Rough figures, taken from calculations and perturbed at random

monoclinic HfO2 (P21/c), Ca substituting for Hf next to S substituting for O by approximate HSE06 (remark: the host may rearrange around Ca_Hf–S_O(+6); Ca_Hf–S_O(+6) may not be converged; Ca_Hf–S_O(+4) may not be converged) -> ε(+6/+4) − E_V 0.69 eV